## YCu3In4O12 [Im-3]
ML-r2SCAN+U results
estimated band gap Eg: 1.3 eV

## CsNa2BiBr6 [P-1]
ML-r2SCAN+rVV10 results
estimated band gap Eg: 3.7 eV

## Ta6ReCo6 [R-3m]
ML-r2SCAN meta-GGA results
estimated band gap Eg: 0.0 eV

## Sr3W2O9 [C2]
ML-r2SCAN meta-GGA results
estimated band gap Eg: 3.3 eV